# Output of a DFT surrogate for materials that may not exist

1. H8C10N2O2F (#14): ML-r2SCAN+rVV10 formation energy from the elements -0.24 eV atom⁻¹